According to ML-HSE06, Hf on La's site in KLa5V2O13 in C2/m (remark: further charges may be stable) has a (0/-) level relative to the valence band maximum of 4.48 eV. At the ML-r²SCAN with HSE06 band edges level, Ti_{Nb} in double perovskite Sr2DyNbO6 (remark: further charges may be stable; 4f levels left out) shows a (0/-) level relative to the valence band maximum of 1.19 eV. According to ML-r²SCAN with HSE06 band edges, Si_{N} in CuSCN (cuprous thiocyanate) in R3m, No. 160 (remark: further charges may be stable) has a (0/-) level relative to the valence band maximum of 1.42 eV. According to ML-DD-RSH-CAM, Li on Be's site in ZnBe3Se4 in P-43m (remark: further charges may be stable) has a (0/-) level relative to the valence band maximum of 0.31 eV. At the ML-HSE06 level, N_{Se} in In3AsSe3 in Cm, No. 8 (remark: further charges may be stable) shows a (0/-) level relative to the valence band maximum of 0.26 eV. At the ML-r²SCAN with HSE06 band edges level, C_{As} in CaAs2O6 in P-31m, No. 162 (remark: further charges may be stable) shows a (0/-) level relative to the valence band maximum of 2.37 eV. At the ML-DD-RSH-CAM level, N_{S} in TeS in P4_2/m, No. 84 (remark: further charges may be stable) shows a (0/-) level relative to the valence band maximum of 0.56 eV. At the ML-r²SCAN with HSE06 band edges level, Mg_{Sc} in ScAuSn in F-43m, No. 216 (remark: further charges may be stable) shows a (0/-) level relative to the valence band maximum of 0.02 eV. According to ML-r²SCAN with HSE06 band edges, Zn on Ca's site in Ca2GaSnN3 in P21/c (remark: further charges may be stable) has a (0/-) level relative to the valence band maximum of 2.19 eV. According to ML-r²SCAN+rVV10 with HSE06 band edges, Nb_{W} in WSe2 (tungsten(IV) selenide) in P6_3/mmc, No. 194 (remark: further charges may be stable) has a (0/-) level relative to the valence band maximum of 0.11 eV. According to ML-r2SCAN, Zn_{N} in zinc-blende boron nitride (remark: further charges may be stable) has a (0/-) level relative to the valence band maximum of 3.46 eV. At the ML-HSE06 level, V_{O} in Lu3ErO6 in R-3, No. 148 (remark: further charges may be stable; 4f levels left out) shows a (0/-) level relative to the valence band maximum of 5.73 eV. At the ML-r²SCAN with HSE06 band edges level, V_{Si} in PtSiSb in Pbca, No. 61 (remark: further charges may be stable) shows a (0/-) level relative to the valence band maximum of 0.22 eV. At the ML-HSE06 level, O_{i} in Mg5CdO6 in C2/m, No. 12 (remark: further charges may be stable) shows a (0/-) level relative to the valence band maximum of 3.22 eV. At the ML-r²SCAN+rVV10 with HSE06 band edges level, Cd_{Te} in Ca3CdTe4 in P-43m, No. 215 (remark: further charges may be stable) shows a (0/-) level relative to the valence band maximum of 2.61 eV. According to ML-r²SCAN+rVV10 with HSE06 band edges, H_{i} in Te2SeO7 in Pmn2_1, No. 31 (remark: further charges may be stable) has a (0/-) level relative to the valence band maximum of 2.38 eV. At the ML-r²SCAN with HSE06 band edges level, interstitial C in Na3Ac3BiAsC6O21 in Pmc21 (remark: further charges may be stable) shows a (0/-) level relative to the valence band maximum of 3.37 eV. At the ML-r²SCAN+rVV10 with HSE06 band edges level, Se_{P} in In4AsP3 in Amm2, No. 38 (remark: further charges may be stable) shows a (0/-) level relative to the valence band maximum of 1.45 eV. At the ML-r²SCAN with HSE06 band edges level, V_{B} in Mg2B24Ni in P-4n2, No. 118 (remark: further charges may be stable) shows a (0/-) level relative to the valence band maximum of 0.93 eV. According to ML-DD-RSH-CAM, Cl_{O} in Bi6Ti3TeO18 in P1, No. 1 (remark: further charges may be stable) has a (0/-) level relative to the valence band maximum of 3.78 eV. According to ML-HSE06, V_{Na} in Na3As (trisodium arsenide) in P6_3cm, No. 185 (remark: further charges may be stable) has a (0/-) level relative to the valence band maximum of 0.22 eV. According to ML-r²SCAN+rVV10 with HSE06 band edges, Nb_{W} in WMoS4 in Cmm2, No. 35 (remark: further charges may be stable) has a (0/-) level relative to the valence band maximum of 0.08 eV. At the ML-r²SCAN with HSE06 band edges level, V_{P} in Rb5CuP2 in R-3m, No. 166 (remark: further charges may be stable) shows a (0/-) level relative to the valence band maximum of 1.71 eV. According to ML-r²SCAN+rVV10 with HSE06 band edges, B on Ag's site in SrAg2SiSe4 in Ama2 (remark: further charges may be stable) has a (0/-) level relative to the valence band maximum of 1.37 eV. According to ML-r²SCAN+rVV10 with HSE06 band edges, V_{S} in AgInSeS in Cc, No. 9 (remark: further charges may be stable) has a (0/-) level relative to the valence band maximum of 1.27 eV. According to ML-HSE06, N on Zn's site in MgZnNI in Pnma (remark: further charges may be stable) has a (0/-) level relative to the valence band maximum of 1.97 eV. According to ML-HSE06, Se_{Sb} in Ca3Th3SbN5 in P2_1, No. 4 (remark: further charges may be stable) has a (0/-) level relative to the valence band maximum of 1.52 eV. At the ML-r²SCAN with HSE06 band edges level, Ni on O's site in ZnSc2O4 in Fd-3m (remark: further charges may be stable) shows a (0/-) level relative to the valence band maximum of 3.96 eV. According to ML-r²SCAN with HSE06 band edges, N_{O} in double perovskite tricalcium tellurate (remark: further charges may be stable) has a (0/-) level relative to the valence band maximum of 2.59 eV. At the ML-r²SCAN with HSE06 band edges level, Li on Sr's site in Sr2Si in Pnma (remark: further charges may be stable) shows a (0/-) level relative to the valence band maximum of 0.01 eV. At the ML-HSE06 level, Te_{O} in GaAlCO in P6_3mc, No. 186 (remark: further charges may be stable) shows a (0/-) level relative to the valence band maximum of 3.16 eV. According to ML-DD-RSH-CAM, Ba_{Te} in BaTe (barium monotelluride) in Immm, No. 71 (remark: further charges may be stable) has a (0/-) level relative to the valence band maximum of 2.80 eV.